Estimates for ideal, clean interfaces

rhombohedral MoB2(10-11) deposited on cubic LiI(100) was studied in ML-r2SCAN+rVV10 (remark: this method failed a lab check: work of separation), where its work of separation per unit area equals 0.85 J/m².
Within ML-r2SCAN+rVV10, monoclinic Nb2Se3(10-1) deposited on cubic YPt3(110) is found to have a work of separation per unit area of 1.94 J/m².
Within ML-r2SCAN+rVV10, Pm-3n W(110) on Fd-3m TiW(110) [bcc (110)] is found to have a work of separation per unit area of 5.5 J/m².
N-terminated MoN(11−20) covered by Pt3Sn(111) was studied in ML-r2SCAN+rVV10 (remark: this method has passed no lab check, and failed one on pairs that react), where its interface separation energy equals 1.36 J/m².
P-6m2 WN(10-12) on Fm-3m ThP(100) was studied in ML-r2SCAN+rVV10, where its work of separation per unit area equals 3.25 J/m².
Within ML-r2SCAN+rVV10, hexagonal GdInO3(10-10) deposited on tetragonal NiF2(110) is found to have a work of separation per unit area of 1.31 J/m².
cubic TiRu(110) deposited on hexagonal Zr(0001) was studied in ML-r2SCAN+rVV10, where its work of separation per unit area equals 4.34 J/m².
BaO-terminated BaTiO3(001) covered by Cd(0001) was studied in ML-r2SCAN+rVV10 (remark: this method failed a lab check: a work of adhesion's change between two substrates), where its interface separation energy equals 0.49 J/m².
Pnma NaMgF3(010) on Pnma Ba3GeO(010) was studied in ML-r2SCAN+rVV10, where its work of separation per unit area equals 0.85 J/m².
Fd-3m LaMg2(110) on Fd-3m ZnGa2O4(110) was studied in ML-r2SCAN+rVV10 (remark: this method failed a lab check: work of separation), where its work of separation per unit area equals 3.32 J/m².
pyrochlore-type La2Zr2O7(110) deposited on cubic PrN(100) was studied in ML-r2SCAN+rVV10, where its work of separation per unit area equals 0.82 J/m².
cubic AlAs(110) deposited on orthorhombic SrBi2Ta2O9(100) was studied in ML-r2SCAN+rVV10, where its work of separation per unit area equals 1.38 J/m².
monoclinic Cu6Sn5(110) deposited on orthorhombic NbB(001) was studied in ML-r2SCAN+rVV10, where its work of separation per unit area equals 3.09 J/m².
full-Heusler Co2FeAl(111) deposited on trigonal SnS2(0001) was studied in ML-r2SCAN+rVV10 (remark: this method failed a lab check: work of separation), where its work of separation per unit area equals 2.6 J/m².
body-centered cubic V(100) deposited on hexagonal perovskite Ba5Ta4O15(0001) was studied in ML-r2SCAN+rVV10 (remark: this method failed a lab check: work of separation), where its work of separation per unit area equals 1.37 J/m².
hexagonal Ru(10-10) deposited on hexagonal ZrNi3(10-10) was studied in ML-r2SCAN+rVV10, where its work of separation per unit area equals 5.88 J/m².